Learned estimates of DFT results for real and hypothetical materials

formula, space group, system, functional, remark, result
a-Si0.64B0.36O1.067N0.502, -, -, ML-r2SCAN+rVV10, a learned potential made the glass, E_form -2.15 eV per atom
amorphous Ta0.7Si0.3O2.35/InAlAs2 heterojunction, -, -, ML-r2SCAN with hybrid band edges, a learned potential made the glass; this method failed a lab check, "conduction band offset (CBO, the insulator relative to the semiconductor) 1.08 eV"
PbZr7O16, P1, -, ML-DFT (r2SCAN), -, m_h* 3.5 m0
InVO4, P-1, "(001) slab, from the bulk band edges", ML-DFT (r2SCAN), -, valence band maximum below the vacuum level 7.89 eV